Ni₃Fe₂TeO₉ in P3c1, No. 158 by ML-r2SCAN+U → bulk modulus B 188 GPa
Zr₂₃CuGe₁₄As₁₁ in I-4m2, No. 119 by ML-r²SCAN → bulk modulus B 124 GPa
Hf₃Mg₁₂AlV₆Cu₂ in Pmmm, No. 47 by ML-r²SCAN → bulk modulus B 68 GPa
YGa₇N₈ in P3m1, No. 156 by ML-r2SCAN+rVV10 → bulk modulus B 186 GPa
Y₆Pb₃P₂ in I4/mmm, No. 139 by ML-r²SCAN → bulk modulus B 61 GPa
FeGaRh₂S₆ in R3, No. 146 by ML-r2SCAN+U → bulk modulus B 114 GPa
Y₁₂Si₅S₂₈ in Imma, No. 74 by ML-r2SCAN+rVV10 → bulk modulus B 68 GPa
Li₆GaPt₂Rh₃ in Pm, No. 6 by ML-r²SCAN → bulk modulus B 102 GPa